Surrogate-model predictions

formula & method & remark & work of separation [J m-2] \\
\hline
interface between La(001) and Ta-ended tungsten carbide-type TaN(10$\bar{1}$2) & ML-r2SCAN+rVV10 & this method has passed no lab check, and failed one on pairs that react & 2.71 \\
Be(10$\bar{1}$1)/MoP(10$\bar{1}$0) junction & ML-r2SCAN+rVV10 & - & 2.31 \\
Ni$_{3}$C(10$\bar{1}$4)/ZrMo$_{2}$(111) junction & ML-r2SCAN+rVV10 & - & 5 \\
CaTi$_{2}$O$_{4}$(001)/InGaO$_{3}$(10$\bar{1}$2) junction & ML-r2SCAN+rVV10 & this method failed a lab check: work of separation & 2.09 \\
NiS(11$\bar{2}$0)/NbIr(110) junction & ML-r2SCAN+rVV10 & - & 3.27 \\
P-6m2 NbN(10-10) on R3c LiTaO3(11-20) & ML-r2SCAN+rVV10 & this method failed a lab check: work of separation & 1.91 \\
Ni$_{3}$C(01$\bar{1}$2)/SnSb$_{2}$Te$_{4}$(0001) junction & ML-r2SCAN+rVV10 & this method failed a lab check: work of separation & 1.82 \\
interface between Hf(0001) and Mg-ended KMgF$_{3}$(001) & ML-r2SCAN+rVV10 & this method failed a lab check: a work of adhesion's change between two substrates & 0.88 \\
interface between TiN(001) and brookite-type TiO$_{2}$(001) & ML-r2SCAN+rVV10 & this method failed a lab check: a work of adhesion's change between two substrates & 1.41 \\
Zr$_{3}$Si(110)/Ta$_{2}$C(0001) junction & ML-r2SCAN+rVV10 & - & 4.47 \\
Rh$_{2}$O$_{3}$(100)/HfS$_{3}$(001) junction & ML-r2SCAN+rVV10 & - & 1.11 \\
Mo$_{3}$B$_{2}$(110)/Ar(111) junction & ML-r2SCAN+rVV10 & this method failed a lab check: work of separation & 0.3 \\
P-62m Pd2Ge(11-21) on Im-3m Nb(110) & ML-r2SCAN+rVV10 & - & 3.56 \\
C2/m Pt3Si(110) on Pm-3m RuAl(111) & ML-r2SCAN+rVV10 & - & 4.37 \\
PrMg$_{2}$(100)/Zr(10$\bar{1}$1) junction & ML-r2SCAN+rVV10 & - & 2.39 \\
Nb$_{3}$Sn(110)/Mg(0001) junction & ML-r2SCAN+rVV10 & - & 2.62 \\
CaAgP(10$\bar{1}$0)/AlAs(111)B junction & ML-r2SCAN+rVV10 & - & 2 \\
interface between Cr(110) and Ti$_{2}$N(101) & ML-r2SCAN+rVV10 & this method has passed no lab check, and failed one on pairs that react & 3.13 \\
TbAs(100)/PdTe$_{2}$(0001) junction & ML-r2SCAN+rVV10 & - & 0.67 \\
TmAu(100)/Ti$_{5}$Si$_{3}$(10$\bar{1}$0) junction & ML-r2SCAN+rVV10 & - & 3.32 \\
ThOTe(001)/MgF$_{2}$(100) junction & ML-r2SCAN+rVV10 & - & 0.2 \\
Ag$_{2}$F(01$\bar{1}$1)/BaZrO$_{3}$(110) junction & ML-r2SCAN+rVV10 & this method failed a lab check: work of separation & 1.5 \\
Cu$_{3}$Al(100)/ZnSnF$_{6}$(01$\bar{1}$2) junction & ML-r2SCAN+rVV10 & this method failed a lab check: work of separation & 0.5 \\
ScSe(100)/SrSnO$_{3}$(001) junction & ML-r2SCAN+rVV10 & this method failed a lab check: work of separation & 2.44 \\
Mo$_{2}$N(101)/InGaO$_{3}$(0001) junction & ML-r2SCAN+rVV10 & this method failed a lab check: work of separation & 2.55 \\
Ru$_{5}$Si$_{3}$(010)/ZrTe$_{2}$(0001) junction & ML-r2SCAN+rVV10 & - & 1.46 \\
GeSb$_{2}$Te$_{4}$(0001)/Ge$_{2}$Sb$_{2}$Te$_{5}$(0001) junction & ML-r2SCAN+rVV10 & - & 0.33 \\
Ni$_{3}$S$_{2}$(10$\bar{1}$1)/NbGe$_{2}$(10$\bar{1}$0) junction & ML-r2SCAN+rVV10 & - & 2.04 \\
P-3m1 Ta2C(10-10) on Pa-3 MgSe2(100) & ML-r2SCAN+rVV10 & this method failed a lab check: work of separation & 3.42 \\
PrMg$_{2}$(110)/YNi$_{2}$(110) junction & ML-r2SCAN+rVV10 & - & 2.86 \\
AgScO$_{2}$(01$\bar{1}$2)/KMgF$_{3}$(100) junction & ML-r2SCAN+rVV10 & - & 0.72 \\
Nb$_{3}$Te(110)/TaAs(103) junction & ML-r2SCAN+rVV10 & - & 3.55 \\